Estimated by a model fitted to DFT

[surrogate r2SCAN+rVV10] MgB2(10-11) [P6/mmm]/NbIr(101) [P4/mmm] interface: work of separation W_sep = 3.8 J m-2
[surrogate r2SCAN+rVV10] SrTl(110) [Pm-3m]/ZrN(100) [Fm-3m] interface: work of separation W_sep = 1.2 J m-2